Surrogate-model predictions for materials that may not exist:

PrSmS3 in Pnma, (101) surface, from the bulk band edges | ML-r²SCAN+rVV10 (remark: 4f levels left out) | valence band maximum below the vacuum level 5.6 eV
hcp tungsten, dilute Nb impurity | ML-r²SCAN | enthalpy of solution from the pure element -0.2 eV
intermetallic MoPd4Ag in Pmmm, no. 47 | ML-r²SCAN | estimated E_gap 0.0 eV
NiAl (110)/BiOCl (001) interface | ML-r²SCAN+rVV10 (remark: this method failed a lab check) | work of separation 0.3 J/m²
Fe (110)/NbC (001) interface | ML-r²SCAN+rVV10 (remark: this method failed a lab check) | work of separation 3.3 J/m²
orthorhombic barium indate, N atom occupying an O lattice site | ML-HSE (remark: further charges may be stable) | (+1/0) charge transition level above the VBM 0.1 eV
BaTi0.25Zr0.75O3/LaLu0.5Sc0.5O3 (substrate: AgNbO3(001)) | an ML model of a dielectric-dependent hybrid + spin-orbit coupling (remark: this method failed a lab check) | ΔEv (BaZr0.75Ti0.25O3 relative to LaSc0.5Lu0.5O3) -0.6 eV
CeSrAsO in I212121 | ML-r²SCAN | estimated E_gap 0.2 eV
FeSbO4 in Cmmm, (001) surface, from the bulk band edges | ML-r²SCAN+U | valence band maximum below the vacuum level 7.1 eV
(21-30)-oriented intermetallic BaPt2Cu3 surface in P6/mmm, no. 191 | ML-GGA-PBEsol | surface energy 1.3 J/m²
(SiO2)0.599(GeO2)0.386(P2O5)0.015 glass | ML-r²SCAN+rVV10 (remark: a learned potential made the glass) | E-modulus 58 GPa
lead aluminum fluoride (PbAlF7) in Imma, no. 74 | ML-r²SCAN+rVV10 | estimated E_gap 3.1 eV